# Machine-learning estimates for known or invented materials

Formula & Space group & System & Method & Remark & Result \\
\hline
K$_2$CuH$_2$F$_8$ & P2$_1$/c & - & ML-r2SCAN & - & hole mass 23.5 m_e \\
junction between In$_{0.3125}$Ga$_{0.6875}$As and Al$_{0.375}$Ga$_{0.625}$As$_{0.5625}$Sb$_{0.4375}$, (110) orientation, at the in-plane lattice constant of GaSb & - & - & ML-HSE06 + SOC & this method failed a lab check & electron barrier from the first layer into the second 0.72 eV \\
MgB$_{12}$C$_2$ & Pm & - & ML-r2SCAN, without spin-orbit coupling, over all directions & - & mean electron effective mass 0.55 m_e \\
P63/mmc Mg(10-10) on P-4m2 CdZnTe2(100) [zincblende (110)] & - & - & ML-r2SCAN+rVV10 & this method failed a lab check & work of separation 0.77 J/m² \\
YGa$_2$/N-terminated diamond(001) Schottky contact & - & - & ML-r2SCAN with HSE06 band edges & this method failed a lab check & electron barrier 3.42 eV \\
amorphous As31Ge50S19 & - & - & ML-r2SCAN with HSE06's shift & a learned potential made the glass; this method failed a lab check & predicted Tauc gap 0.53 eV \\
Ba$_3$CaTi$_4$O$_{12}$ & I4mm & oxygen vacancy diffusion, ion charge: -2, path: the easiest & ML-r2SCAN on a learned potential's paths & - & migration barrier 0.54 eV \\
AmCr$_2$SnAs$_2$O$_{12}$ & P1 & - & ML-r2SCAN+U & - & formation energy -2.12 eV/atom \\